formula; space group; case; method; remark; acceptor ionization energy (0/1-) [eV]
ScNbO4; Cmcm; interstitial Nb; ML-DD-RSH-CAM; further charges may be stable; 5.87
Ba3Ti2O7 (barium titanium oxide); Fmm2, No. 42; substitutional Mn impurity at the Ti site; ML-r²SCAN with HSE06 band edges; further charges may be stable; 2.50
O9P2Te2; Cc, No. 9; substitutional N impurity at the O site; ML-r²SCAN with HSE06 band edges; further charges may be stable; 1.70
BaMg3HfN4 (barium magnesium hafnium nitride); I4_1/a, No. 88; substitutional Co impurity at the Mg site; ML-r²SCAN with HSE06 band edges; further charges may be stable; 2.63
OsGe; P213; N on Ge's site; ML-hybrid DFT (HSE06); further charges may be stable; 0.39
LiMg2InSe4 (lithium magnesium indium selenide); P1, No. 1; antisite Li on the Mg sublattice; ML-r²SCAN+rVV10 with HSE06 band edges; further charges may be stable; 0.90
Ba3AlAs3 (barium aluminum arsenide); Cmc2_1, No. 36; substitutional Si impurity at the Al site; ML-r²SCAN+rVV10 with HSE06 band edges; further charges may be stable; 1.16
BN (boron nitride); P6_3/mmc, No. 194; substitutional Si impurity at the N site; ML-hybrid DFT (HSE06); further charges may be stable; 2.95
C7H14N2O4; P-1; F on O's site; ML-r²SCAN with HSE06 band edges; further charges may be stable; 4.39
Bi3LaO23RuSb6; P2_1/m, No. 11; Cu interstitial defect; ML-hybrid DFT (HSE06); further charges may be stable; 2.50
Cs4HgSb2 (cesium mercury antimonide); R-3m, No. 166; Cs vacancy; ML-hybrid DFT (HSE06); further charges may be stable; 0.36
MgBe2S3 (magnesium beryllium sulfide); Cc, No. 9; substitutional Li impurity at the Mg site; ML-r²SCAN with HSE06 band edges; further charges may be stable; 0.92
Bi2STe2; R-3m, No. 166; substitutional Ir impurity at the S site; ML-hybrid DFT (HSE06); further charges may be stable; 0.22
Cu2ScGaO4 (copper scandium gallium oxide); P-3m1, No. 164; substitutional N impurity at the O site; ML-r²SCAN with HSE06 band edges; further charges may be stable; 0.63
LuN (lutetium mononitride); Cm, No. 8; substitutional Zr impurity at the Lu site; ML-hybrid DFT (HSE06); further charges may be stable; 1.85
Ga4AlSb5 (gallium aluminum antimonide); R3m, No. 160; substitutional Mg impurity at the Al site; ML-r²SCAN+rVV10 with HSE06 band edges; further charges may be stable; 0.01
TiGe2O6; C2/c; Nb on Ti's site; ML-r²SCAN with HSE06 band edges; further charges may be stable; 4.67
RbPt2S3; R-3m; interstitial H; ML-hybrid DFT (HSE06); further charges may be stable; 1.71
YCuO2; P63/mmc; Mg on Cu's site; ML-r²SCAN with HSE06 band edges; further charges may be stable; 2.70
BaF2O7Si2Y2; P-1, No. 2; substitutional N impurity at the O site; ML-hybrid DFT (HSE06); further charges may be stable; 2.41
Cs3AlAs2; P21/c; N on As's site; ML-hybrid DFT (HSE06); further charges may be stable; 1.47
ZnBeSe2 (zinc beryllium selenide); I-42d, No. 122; substitutional Li impurity at the Zn site; ML-r²SCAN with HSE06 band edges; further charges may be stable; 0.21
Ga2O3 (gallia); C2/m, No. 12; substitutional Zn impurity at the Ga site; ML-DFT (r2SCAN); further charges may be stable; 1.29
BaAg2GeSe4; I222; Al on Ge's site; ML-r²SCAN+rVV10 with HSE06 band edges; further charges may be stable; 0.04